Estimates for ideal, clean interfaces

compound, theory, remark, interfacial work of separation [J m⁻²]
Ca (001)–Li3PO4 (010) (lithiophosphate type) interface, ML-r2SCAN+rVV10, this method failed a lab check: a work of adhesion's change between two substrates, 0.56
orthorhombic BeAl2O4 (100) with a rhombohedral AgScO2 (0001) overlayer, ML-r2SCAN+rVV10, -, 1.88
AgMg (110)–Si3N4 (0001) (β-silicon nitride structure) interface, ML-r2SCAN+rVV10, this method failed its lab check, 1.72
orthorhombic PdP2O6 (010) with a cubic ScSb (100) overlayer, ML-r2SCAN+rVV10, this method failed a lab check: work of separation, 1.11
cubic PdGa (110) with a cubic ScPt (110) overlayer, ML-r2SCAN+rVV10, -, 2.71
Zn (0001)–SnO2-terminated BaSnO3 (001) (cubic perovskite type) interface, ML-r2SCAN+rVV10, this method failed a lab check: a work of adhesion's change between two substrates, 1.12
rhombohedral Ga2O3 (10-11) with an orthorhombic Al4CO4 (110) overlayer, ML-r2SCAN+rVV10, -, 2.19
rhombohedral LiPb (10-11) with a cubic LaNi2 (100) overlayer, ML-r2SCAN+rVV10, -, 1.88
tetragonal ZrO2 (001) with a HfO2 (001) [Pbca] overlayer, ML-r2SCAN+rVV10, -, 3.49
hexagonal ZrTe (11-20) with a monoclinic Ni3Sn4 (100) overlayer, ML-r2SCAN+rVV10, -, 1.92
orthorhombic Ca3Ti2O7 (100) with a tetragonal BiOI (001) overlayer, ML-r2SCAN+rVV10, -, 0.37
Fm-3m Pd(111) on R-3m KErS2(0001), ML-r2SCAN+rVV10, this method failed a lab check: work of separation, 0.52
Pm-3m TiTc(100) on P42/mnm RuO2(110), ML-r2SCAN+rVV10, -, 6.08
P4/mbm Ta3B2(110) on Pm-3m YbHg(110), ML-r2SCAN+rVV10, -, 2.8
rhombohedral KDyS2 (10-14) with an orthorhombic Rh2S3 (010) overlayer, ML-r2SCAN+rVV10, -, 0.67
cubic ScS (100) with an orthorhombic Ta5B6 (010) overlayer, ML-r2SCAN+rVV10, -, 2.52